# Properties predicted by machine learning for possibly hypothetical materials

## LaPd2Pt9 [R-3m], Pt migration by the interstitial mechanism, path: the easiest
ML-r²SCAN on a learned potential's paths results
migration barrier: 1.13 eV

## ZrBi2 [I4/mcm, no. 140]
ML-r²SCAN+rVV10 results
compression modulus: 85 GPa